Formula & Functional & Remark & Static k value \\
\hline
melt-quenched amorphous Ti₁₃Ta₁₂.₃Al₇.₁O₆₇.₅ & ML-r2SCAN meta-GGA & a learned potential made the glass & 18.8 \\
melt-quenched amorphous SbTeSe (atomic ratio Sb:Te:Se = 33:5:62) & ML-r2SCAN meta-GGA & a learned potential made the glass & 28.3 \\
melt-quenched amorphous FeBNH (atomic ratio Fe:B:N:H = 14:27:34:25, density 1.729 g/cm³) & ML-r2SCAN meta-GGA & a learned potential made the glass & 6.37 \\
amorphous Si85Sr9B6 oxide & ML-r2SCAN meta-GGA & a learned potential made the glass & 4.76 \\
amorphous Ge73B18Mg9 oxide & ML-r2SCAN meta-GGA & a learned potential made the glass & 6.01 \\
melt-quenched amorphous Ta₁₆Ti₁₀.₁Ge₄.₆O₆₉.₃ & ML-r2SCAN meta-GGA & a learned potential made the glass & 18.5 \\
melt-quenched amorphous Zr₁₄.₇Ti₈.₃Si₇.₃Hf₃O₆₆.₇ & ML-r2SCAN meta-GGA & a learned potential made the glass & 17.6 \\
amorphous Ni oxynitride with 10% N & ML-r2SCAN meta-GGA & a learned potential made the glass & 12.9 \\
melt-quenched amorphous Zn₁₆.₅Ge₁₃.₃Ga₈.₅Hf₂O₅₉.₈ & ML-r2SCAN meta-GGA & a learned potential made the glass & 11.3 \\
melt-quenched amorphous Ta₁₆.₇La₁₃.₁Zr₂.₉O₆₇.₃ & ML-r2SCAN meta-GGA & a learned potential made the glass & 21.1 \\
melt-quenched amorphous B₂₃.₆Bi₉.₅Ta₄.₉O₆₂ & ML-r2SCAN meta-GGA & a learned potential made the glass & 11.4 \\
amorphous Si51In39Zn10 oxide & ML-r2SCAN meta-GGA & a learned potential made the glass & 8.8 \\
melt-quenched amorphous La–Sc–Si–O–N (17.8 at.% La, 12.3 at.% Sc, 9.5 at.% Si, 52.5 at.% O and 7.8 at.% N) & ML-r2SCAN meta-GGA & a learned potential made the glass & 19.7 \\
(Ta₂O₅)₀.₃₉₇(Al₂O₃)₀.₃₂₈(SiO₂)₀.₂₇₆ glass & ML-r2SCAN meta-GGA & a learned potential made the glass & 10.5 \\
melt-quenched amorphous Si₁₇.₄Nb₁₃.₇O₆₈.₉ & ML-r2SCAN meta-GGA & a learned potential made the glass & 8.5 \\
melt-quenched amorphous Si–Bi–Mg–O–N (27.4 at.% Si, 7.7 at.% Bi, 5.2 at.% Mg, 35.8 at.% O and 23.9 at.% N) & ML-r2SCAN meta-GGA & a learned potential made the glass & 9.9 \\